Surrogate-model predictions

Calculations on the 1NN complex of substitutional Be on the Hf site with substitutional Na on the Hf site in monoclinic HfO2 with ML-estimated HSE06 yield a binding energy (positive if they attract) (Be_Hf(-2) + Na_Hf(-1) → Be_Hf–Na_Hf(-3)) of 1.09 eV.
With surrogate r2SCAN, we obtain for Ge atom at an interstitial site in the 0 charge state in BAs (F-43m) (zinc-blende) a migration barrier of 1.35 eV.
Calculations on Ga on O's site next to interstitial Co in wurtzite BeO (P63mc) with ML-predicted HSE06 yield a fixed-charge binding energy (q = -4) of 0.78 eV.
Calculations on Si occupying one Al site adjacent to Mn occupying one Al site in sapphire (Al2O3) with ML-HSE06 yield an energy gain upon Mn_Al(-1) + Si_Al(+1) → Mn_Al–Si_Al(0) of 0.66 eV.
Calculations on Ga-site Mn with an adjacent Ga vacancy in the +1 charge state in GaN (wurtzite) with estimated r2SCAN yield an energy barrier for diffusion (excluding formation) of 2.8 eV.
With ML-estimated HSE06, we obtain for aluminum on the carbon site paired with a Co_i interstitial in C (Fd-3m) an association energy for Al_C(-1) + Co_i(+1) → Al_C–Co_i(0) of 1.54 eV.
With surrogate HSE06, we obtain for the 1NN complex of one O atom in place of a host N atom with F at a site normally held by N in h-BN a binding energy (positive if they attract) (F_N(+2) + O_N(+1) → F_N–O_N(+3)) of -2.1 eV.
With ML-predicted HSE06, we obtain for one In atom in place of a host Zr atom and an interstitial C atom side by side in monoclinic ZrO2 a binding energy (positive if they attract) (In_Zr(-1) + C_i(+1) → In_Zr–C_i(0)) of 0.58 eV.
With ML-r2SCAN, we obtain for the Hf interstitial in the +1 charge state in ZnTe (F-43m) (zinc-blende) a migration energy of 1.62 eV.
With estimated HSE06, we obtain for a complex of lithium on the hafnium site and antimony on the zirconium site in HfZrO4 (Pc) (an ordered alloy) a E_B (neutral) of 3.6 eV.
Calculations on Bi in interstitial configuration in charge state +1 in SiO2 (α-quartz) with surrogate r2SCAN yield a migration barrier of 0.59 eV.
Calculations on the 1NN complex of the Cr interstitial with Al on the Si sublattice in zinc-blende SiGe (an ordered alloy) with ML-estimated HSE06 yield a binding energy of the 0 complex of 0.52 eV.